orthorhombic Cu₃GaS₄ [No. 31] by ML-r2SCAN → intraband plasma frequency 2.9 eV
orthorhombic NpTaSbAu₂O [No. 21] by ML-r2SCAN+rVV10 → intraband plasma frequency 1.4 eV
hexagonal SrCuP [No. 187] by ML-r2SCAN → intraband plasma frequency 1.4 eV
Zr6V42Fe7CoW8 [Amm2] by ML-r2SCAN → intraband plasma frequency 2.1 eV
orthorhombic Sr₅Cu [No. 51] by ML-r2SCAN → intraband plasma frequency 2.1 eV
orthorhombic Sc₄NMo₃ [No. 65] by ML-r2SCAN → intraband plasma frequency 3.4 eV
Sc2CP [P63/mmc] by ML-r2SCAN → intraband plasma frequency 4.3 eV
tetragonal CsCa₄Cu₆Pt₂Rh₇ [No. 115] by ML-r2SCAN → intraband plasma frequency 3.2 eV
Sr2ScPdO6 [C2/m] by ML-r2SCAN → intraband plasma frequency 1.6 eV
monoclinic Nb₂VGe₈ [No. 12] by ML-r2SCAN → intraband plasma frequency 2.4 eV
tetragonal Ni₂Rh₄Sn₂B [No. 139] by ML-r2SCAN → intraband plasma frequency 2.4 eV
cubic HfIrPdGa [No. 216] by ML-r2SCAN → intraband plasma frequency 4.7 eV
cubic Sr₅Mg₅Sc₈In₄ [No. 216] by ML-r2SCAN → intraband plasma frequency 1.2 eV
tetragonal Sc₁₂Si₆Te₇S₂ [No. 107] by ML-r2SCAN → intraband plasma frequency 2.5 eV
tetragonal CoNi₁₂Pt₃ [No. 123] by ML-r2SCAN → intraband plasma frequency 5.7 eV
rhombohedral Sc₁₂Al₂Ga₃Ag₃Au₄ [No. 166] by ML-r2SCAN → intraband plasma frequency 2.5 eV